# Predictions of a model fitted to DFT for possibly hypothetical materials

We ran ML-r2SCAN with HSE06 band edges on a substitutional Ge impurity at the O site in K2Ca6Si4O15 in P2/c (at the chemical potential limit most favorable to the defect) (remark: further charges may be stable) and found that its formation energy with Fermi level in mid gap is 3.46 eV.
We ran an ML model of the study of a defect (r2SCAN+rVV10, against HSE06's band edges) on a substitutional Se impurity at the P site in AgP15 (silver phosphide) in P-1 (remark: further charges may be stable) and found that its defect's formation energy in mid-gap, under the growth that favours it is 0.66 eV.
When a substitutional Ni impurity at the Ag site in Cs3RbAg2Te2S in Cmcm is calculated with an ML model of the study of a defect (r2SCAN, against HSE06's band edges) (remark: further charges may be stable), the defect's formation energy in mid-gap, under the growth that favours it is 0.80 eV.
We ran ML-r2SCAN with HSE06 band edges on a substitutional Ga impurity at the Si site in orthorhombic FeSi2 (at the chemical potential limit most favorable to the defect) (remark: further charges may be stable) and found that its formation energy with Fermi level in mid gap is 0.29 eV.